Estimated by a model fitted to DFT

## monoclinic HfO2 in P21/c, complex of an Al atom occupying a Hf site and Sr at a Hf site
ML-HSE06 results
energy lowering upon pairing, Al_Hf(0) + Sr_Hf(0) → Al_Hf–Sr_Hf(0): 1.73 eV

## wurtzite AlN, C on interstitial sites in charge state 0
ML-estimated r2SCAN results
kinetic barrier to long-range diffusion: 1.73 eV

## Si-I, one Sb atom in place of a host Si atom immediately neighbouring an interstitial Mn atom
ML-predicted HSE06 results
remark: shallow levels aren't counted
ε(+2/+1) − E_V: 0.66 eV

## zinc-blende BAs, complex of Se at a site normally held by As and one Nb atom in place of a host B atom at nearest-neighbour separation
ML-predicted HSE06 results
binding energy of the neutral pair: 0.82 eV